Values estimated by a neural network for materials that may not exist.

Within ML-r2SCAN and r2SCAN+rVV10, alpha-NaFeO2-type KBiSe₂ is found to have an ion-clamped dielectric constant of 8.

cubic NdPdBi (110) deposited on cubic Ge (110), lattice match 2 was studied in ML-r2SCAN+rVV10 (remark: this method failed a lab check), where its interfacial work of separation equals 1.6 J/m^2.

Within ML-r2SCAN+rVV10 with HSE06 band edges, a rhombohedral NaInSe₂ (101̄4)/rhombohedral KDyS₂ (101̄4) junction, lattice match 2 (remark: 4f levels left out) is found to have a valence-band offset (NaInSe₂ minus KDyS₂) of 0.2 eV.

Phosphorus at the nitrogen position (P_N) in MgGeN₂ (space group Pna2₁) (in the growth that favours it most) was studied in ML-r2SCAN with HSE06 band edges (remark: further charges may be stable), where its midgap formation energy equals 2.6 eV.

Within ML-r2SCAN, the Ru₃V–amorphous HfSiO₄ interface (remark: a learned potential made the glass) is found to have a work per unit area to separate the interface without relaxation of 1.4 J/m^2.

Within ML-r2SCAN and r2SCAN+rVV10, Ra₂Ga₂Se₅ (space group Pbca) is found to have a static dielectric constant κ of 12.

Within ML-r2SCAN, SnPTe₃ (011̄2) (space group R3̄) is found to have an E_surf of 0.1 J/m^2.

Within ML-r2SCAN+rVV10 with HSE06 band edges, a cubic BN (100)/tetragonal MgAs₄ (101) junction is found to have a valence-band offset (BN minus MgAs₄) of -1.8 eV.

HoCoO₃ (space group Pnma) was studied in ML-HSE06 (remark: 4f levels left out), where its estimated bandgap equals 3.3 eV.

Sc₄BSe₃ (010) (space group Cmmm) was studied in ML-r2SCAN+rVV10, where its electron work function equals 3.5 eV.

non-crystalline BSeS (atomic ratio B:Se:S = 39:29:32) was studied in ML-r2SCAN+rVV10 (remark: a learned potential made the glass), where its formation energy per atom equals -0.4 eV/atom.

Within ML-r2SCAN, Y₅Os₄Sn₁₀ (space group P4/mbm) is found to have an estimated bandgap of 0.0 eV.

Y₂CuSn (100) (space group Amm2) was studied in ML-r2SCAN, where its electron work function equals 2.9 eV.

Within ML-r2SCAN+rVV10, CaMgAsBr (space group R3̄m) is found to have a static dielectric constant κ of 10.

NiP on 3C-SiC(001) was studied in ML-r2SCAN, where its interfacial energy equals 1.5 J/m^2.

CaICl (space group C2/m) was studied in ML-HSE06, where its estimated bandgap equals 5.1 eV.

Sc₃RhO₆ (space group Ia3̄) was studied in ML-HSE06, where its estimated bandgap equals 3.2 eV.

Zr₄WSe₄ (space group P4/nmm) was studied in ML-r2SCAN, where its shear modulus equals 38 GPa.

Within ML-r2SCAN, amorphous Si55H45 at 2.102 g/cm³ (remark: a learned potential made the glass) is found to have a static relative permittivity ε_r of 11.

YLuO3/BiSc0.25In0.75O3 on BiSc0.25In0.75O3(001) was studied in an ML model of a dielectric-dependent hybrid with spin–orbit coupling (remark: this method failed a lab check), where its valence-band offset (YLuO₃ minus BiSc₀.₂₅In₀.₇₅O₃) equals -0.4 eV.

MgSiO₃ (space group P31c) was studied in ML-r2SCAN (remark: without LO-TO splitting), where its top zone-centre optical mode equals 970 1/cm.

Rb₂VF₅ (space group Cm) was studied in ML-r2SCAN+U+rVV10, where its effective mass of holes equals 34 mₑ.

Within ML-r2SCAN+rVV10, CuAgPSe₂S₂ (space group P3̄m1) is found to have an estimated bandgap of 0.0 eV.

CaAlRhO₄ (space group P4₁22) was studied in ML-r2SCAN, where its electron effective mass equals 1.7 mₑ.

MnCdSe₂ (0001) (space group P3m1) (from the bulk band edges) was studied in ML-HSE06, where its ionization potential equals 6.6 eV.

Ti₅Ni₄Ge₆Pt₃₅ (space group P6̄m2) was studied in ML-r2SCAN, where its ω_p equals 2.3 eV.

Zr5S6O4 (space group I-4) was studied in ML-HSE06+D3, where its ion-clamped dielectric constant equals 7.8.

an orthorhombic SrTa₂O₆ (001)/cubic NiO (100) junction was studied in ML-r2SCAN+rVV10 with HSE06 band edges, where its valence-band offset (SrTa₂O₆ minus NiO) equals -1.7 eV.

InZrSe₂S (space group C2) was studied in ML-r2SCAN, where its ion-clamped dielectric constant equals 10.

Sr₂Hf₃Zn₁₂Ir₆ (space group Amm2) was studied in ML-r2SCAN, where its ω_p equals 3.1 eV.

BeSc2GeS6 (space group P21/c) was studied in ML-r2SCAN, where its bulk elastic modulus equals 60 GPa.

Within ML-r2SCAN, the crystalline BeCr–amorphous HfO₂ interface (remark: a learned potential made the glass) is found to have a work per unit area to separate the interface without relaxation of 3.0 J/m^2.